FePt3Ag2 [P63/m]; ML-DFT (r2SCAN); G-modulus 54 GPa